# Predictions of a model fitted to DFT for known or invented materials

According to ML-r²SCAN, Mg3TiCa2 [P4/mmm] has a v_t of 3.3 km s⁻¹.